# Values estimated by a neural network for real and hypothetical materials (not simulated directly)

With ML-r²SCAN+rVV10 with HSE06 band edges, we obtain for the NiSi2(110)/1L-MoS2 junction (remark: this method failed a lab check) an n-type barrier height of 0.73 eV.